# Neural-network predictions for materials that may not exist

Task: estimate the ML-HSE06 + SOC result for InP/Ga0.6875Al0.3125P0.75Sb0.25 on a (001) InP substrate (remark: this method failed a lab check).
Answer: VBO (InP − Ga0.6875Al0.3125P0.75Sb0.25) -0.54 eV

Task: estimate the ML model of a dielectric-dependent hybrid + SOC result for PbTiO3/KNb0.25Ta0.75O3 on a (001) GdScO3 substrate (remark: this method failed a lab check).
Answer: VBO (PbTiO3 − KTa0.75Nb0.25O3) 1.17 eV

Task: estimate the ML-r2SCAN with HSE06 band edges result for O on N's site in Ac5O2NS4 in C2/m (remark: further charges may be stable).
Answer: ε(+1/0) − Ev 2.16 eV

Task: estimate the ML-r2SCAN result for NaCa(CO3)(OH) in Pc (at T = 300 K).
Answer: kL (no isotope scattering) 1.64 W/(m K)

Q: What does ML-r2SCAN+U give for LuZnSrF7 in P2_1/c?
A: The predicted band gap is 6.08 eV.

Task: estimate the ML-r2SCAN result for the FeSi26C27(1 1 0) surface in F-43m.
Answer: surface formation energy 3.03 J/m²

Q: What does ML-r2SCAN+rVV10 give for the (110) surface of Cs2AgLaF6 in Fm-3m?
A: The ionization potential (IP) is 5.68 eV.

Task: estimate the ML-PBEsol result for Mn4Rh3Ru in Im-3m.
Answer: intrinsic resistivity at 300 K 15.3 micro-ohm cm

Q: What does an ML model of the study of adsorption in HSE06 (starting from r2SCAN's structures) give for the AgPt2Ca6(0 1 0) surface in Immm?
A: The HSE06 adsorption energy of CO is -1.13 eV.

Task: estimate the ML-HSE06 result for GaV3Mn11Hf3 in R-3m.
Answer: predicted band gap 0.00 eV

Task: estimate the ML-r2SCAN+rVV10 result for Sc2CdS4 thiospinel.
Answer: αV/3 at 300 K 7.0 10⁻⁶/K

Task: estimate the ML-r2SCAN+rVV10 result for C2H10F10N2Ce2 in C2/c.
Answer: electron band mass 48 m0